Properties predicted by machine learning for possibly hypothetical materials

With ML-DFT-HSE06, we obtain for F3O2Si2 in C2/c a predicted band gap Eg of 6.25 eV.
With ML-GW (G₀W₀@r2SCAN), we obtain for Sr2CdAgP4 in P-1 a predicted band gap Eg of 0.91 eV.
Calculations on C4H22Cl3NdO10 in P-1 with ML-DFT-HSE06 (remark: 4f levels left out) yield a predicted band gap Eg of 6.82 eV.
Calculations on Sr2GaZrO5 in Cmc21 with ML-DFT-HSE06 yield a predicted band gap Eg of 0.07 eV.